ML estimates for known or invented materials (not simulated directly)

ML-r2SCAN run on InGaAs₂(001) covered by CuS finished: γ_int = 0.35 J m⁻²
ML-r2SCAN+U and HSE06 run on monoclinic AgC₆O₂N₂H₅S in P2₁/c finished: optical dielectric constant = 3.23
ML-r2SCAN+rVV10 run on monoclinic K₂MgP₂S₆ in P2₁/c finished: m_h = 2.12 m_e
ML-r2SCAN run on trigonal Ca₅Co₃Ga₂LiO₁₄(101̄0) in P3, from the bulk band edges finished: IP = 4.94 eV
ML-r2SCAN run on orthorhombic CoN₂Ti₄ in Cmcm finished: heat of formation = -1.29 eV atom⁻¹
ML-r2SCAN+rVV10 run on tetragonal PbTe₃Tl₄ in I4/mcm finished: m_h = 0.227 m_e
ML-r2SCAN with HSE06 band edges run on RhO2 on AlGaN2(10-10) (remark: this method failed a lab check) finished: barrier height Φ_Bn = 2.56 eV
ML-r2SCAN+rVV10 run on monoclinic Br₁₃Cd₃Cs₅Sr in P2₁/m finished: estimated VBM–CBM gap = 3.77 eV
ML-LDA run on orthorhombic Ag₆Cu₅(112) in Immm finished: WF = 4.84 eV
ML-r2SCAN+U run on monoclinic BaCoO₆Se in C2, T = 300 K finished: lattice thermal conductivity κ_pure of isotopically pure material = 7.3 W/m-K
an ML model of a dielectric-dependent hybrid + spin-orbit coupling run on BiScO₃–Sr₀.₅Pb₀.₅Hf₀.₅Ti₀.₅O₃ heterointerface, (001) orientation, at the in-plane lattice constant of SrTiO₃ (remark: this method failed a lab check) finished: conduction band offset of Sr₀.₅Pb₀.₅Hf₀.₅Ti₀.₅O₃ with respect to BiScO₃ = -0.23 eV
ML-HSE06 run on monoclinic Co₇F₁₆Yb in C2 finished: estimated VBM–CBM gap = 2.69 eV
ML-r2SCAN run on amorphous SiO2/HfO2 with an oxide layer of 75% Ti and 25% Ge (remark: a learned potential made the glass; this method failed a lab check; the HfO2 is largely crystalline) finished: threshold voltage shift = -0.081 V
ML-r2SCAN+rVV10 with HSE06 band edges run on β-W(100)/Ba₂HfS₄(110) (remark: this method failed a lab check) finished: barrier height Φ_Bn = -0.43 eV
ML-r2SCAN run on amorphous Zr55La25Ba11Y9 oxide (remark: a learned potential made the glass) finished: dielectric constant κ (static) = 21.9
ML-r2SCAN run on a-In₀.₅₆Zn₀.₂₃Ga₀.₁₂Si₀.₀₉Ox (remark: a learned potential made the glass) finished: dielectric constant κ (static) = 13.9
ML-r2SCAN+rVV10 run on a-Ti₀.₆₅Ba₀.₁₇Hf₀.₁₂Ga₀.₀₆Ox (remark: a learned potential made the glass) finished: ρ = 4.97 g/cc
ML-r2SCAN+rVV10 run on Cs2MnGeO4 in I-42m finished: heat of formation = -1.94 eV atom⁻¹
ML-r2SCAN run on Tb2Ge2O7 in P21/c, (010) surface finished: surface energy γ = 1.06 J m⁻²
ML-r2SCAN run on YRu4Sn12 in Im-3 (remark: without LO-TO splitting) finished: maximum zone-center phonon frequency (no LO-TO splitting) = 213 cm⁻¹
ML-r2SCAN run on largely disordered LaZr/a-ZrO₂ (remark: a learned potential made the glass) finished: unrelaxed work of separation = 4.20 J m⁻²
ML-HSE06 run on monoclinic Ba₃GeO₂₀Sc₁₀(100) in C2/m, from the bulk band edges finished: IP = 5.56 eV
ML-r2SCAN+rVV10 run on stack of two TiNBr monolayers (remark: this method failed a lab check) finished: interlayer separation energy = 0.245 J m⁻²
ML-r2SCAN+rVV10 run on Ba(110)/YF₃(010) stack (remark: this method failed a lab check) finished: work of separation (WoS) = 0.48 J m⁻²
ML-r2SCAN with HSE06 band edges run on VIr3 on 3C-SiC(001) (remark: this method failed a lab check) finished: barrier height Φ_Bn = 0.76 eV
ML-r2SCAN+U run on rhombohedral Nb₆Te₁₆Ti₅ in R3̄m finished: incompressibility = 52 GPa
ML-PBEsol run on cubic Au₂NiSb in Fm3̄m finished: estimated VBM–CBM gap = 0.00 eV
ML-r2SCAN+rVV10 run on triclinic GeLi₂Rb₂Se₅Zr in P1̄ finished: rigidity modulus = 15.0 GPa
ML-r2SCAN+rVV10 run on RuO₂(110) contact to MoSi₂N₄ monolayer finished: unrelaxed work of separation W_sep = 0.39 J m⁻²
ML-r2SCAN run on orthorhombic AsTa₂Zn(130) in Cmcm finished: surface energy γ = 1.45 J m⁻²
ML-r2SCAN run on hexagonal Co₆MgP₄(0001) in P6̄m2 finished: WF = 3.99 eV
ML-r2SCAN run on amorphous SiO₂/HfO₂ interface modified by an oxide layer of 75 at.% Pa and 25 at.% Nb on a cation basis (remark: a learned potential made the glass; this method failed a lab check; the HfO2 is largely crystalline) finished: threshold voltage shift = -0.199 V